formula & symmetry & theory & ρλ figure of merit along the worst transport axis [×10⁻¹⁶ Ω m²] \\
\hline
Fe2Hf2Si2C & C2/m & ML-r2SCAN meta-GGA & 33.8 \\